{"compound": "C7H6Cl2O2S", "space_group": "P-1", "method": "ML-r2SCAN+rVV10", "CBM effective mass [mₑ]": 5.2}
{"compound": "LaCrGeO5", "space_group": "C2/c", "method": "ML-r2SCAN", "CBM effective mass [mₑ]": 1.72}